| Formula | Space group | Method | Spacing of the two lowest CBs [eV] |
|---|---|---|---|
| molybdenum oxide tetrafluoride | I4 | ML-r2SCAN+rVV10 | 0.17 |
| Sr<sub>2</sub>MgBi<sub>2</sub> | Cmc2<sub>1</sub> | ML-r2SCAN+rVV10 | 0.68 |
| arsenic oxytrifluoride | P2<sub>1</sub>2<sub>1</sub>2<sub>1</sub> | ML-r2SCAN+rVV10 | 0.95 |
| Na<sub>5</sub>ScO<sub>4</sub> | Ima2 | ML-r²SCAN | 2.07 |
| Li<sub>16</sub>MgAsC<sub>10</sub>O<sub>16</sub> | P2<sub>1</sub>/c | ML-r2SCAN+rVV10 | 0.05 |
| Fr2LiAg3F12 | R-3 | ML-r²SCAN | 0.01 |
| TlNa3U4Mo2O20 | P-1 | ML-r²SCAN | 0.02 |
| Ag2PdCl4 | P4/ncc | ML-r²SCAN | 0.05 |